Crystal, Symmetry, System, Method, Remark, Result
W (110) coating on orthorhombic perovskite-structured LaInO3 (010), -, -, ML-r²SCAN+rVV10 with HSE06 band edges, -, electron Schottky barrier 1.08 eV
Ge/Si0.5625Ge0.4375 on Si(001), -, -, ML-HSE06 + spin-orbit coupling, this method failed a lab check, valence band step from the second layer to the first layer 0.61 eV
ZrC (100) on a RbBr (100) substrate, -, -, ML-r²SCAN+rVV10, this method failed a lab check, work per unit area to separate the interface into two free surfaces 0.34 J/m^2
titanium zinc molybdenum nitride (Ti11Zn6Mo3N18), "P3m1, no. 156", -, ML-DFT (r2SCAN), -, Drude plasma frequency 2.60 eV
Sn4Se3S(010) surface, "Pmn21, no. 31", from the bulk band edges, ML-DFT (r2SCAN), -, ionization energy 4.33 eV
intermetallic ScCoRh2Ga4(0001) surface, "R-3m, no. 166", -, ML-DFT (PBEsol), -, surface energy per unit area 1.40 J/m^2
amorphous Sb58Ti35Sr7 oxynitride with 10% N, -, -, ML-DFT (r2SCAN), a learned potential made the glass, predicted gap with tail states 2.37 eV
strontium indium fluoride (SrInF5), "C2/c, no. 15", -, an ML model of an optimally tuned hybrid with spin-orbit coupling, -, predicted Eg 10.19 eV
TiN(001) on TaSi2(10−11) (C40 structure), -, -, ML-r²SCAN+rVV10, this method failed a lab check, reversible work per unit area to separate the interface into two free surfaces 1.77 J/m^2
Ag2BeSiSe4, I-4, Al on Be's site, ML-hybrid DFT (HSE06), further charges may be stable, (1+/0) thermodynamic transition level above the valence band edge 2.45 eV
potassium lithium thorium telluride (KLiThTe3), "Cmcm, no. 63", at a temperature of 300 K, ML-r²SCAN+rVV10, -, monoisotopic lattice thermal conductivity 1.24 W/m-K
HfSiS (001) on a FeSe2 (101) substrate, -, -, ML-r²SCAN+rVV10 with HSE06 band edges, this method failed a lab check, electron Schottky barrier 1.02 eV
amorphous 76.5SiO2·19.8Al2O3·3.7Ta2O5, -, -, ML-hybrid DFT (HSE06), a learned potential made the glass, predicted gap with tail states 5.50 eV
In0.875Ga0.125As/In0.1875Al0.3125Ga0.5As interface (substrate: InP(001)), -, -, ML-HSE06 + spin-orbit coupling, this method failed a lab check, conduction band step from the first layer to the second layer 0.59 eV
Cs4AgBiNbO3, "P21/c, no. 14", -, ML-r²SCAN+rVV10, -, modulus of rigidity 6.9 GPa
a-Si0.5Sr0.29B0.21O0.494N0.741, -, -, ML-r²SCAN+rVV10, a learned potential made the glass, Young's modulus 94 GPa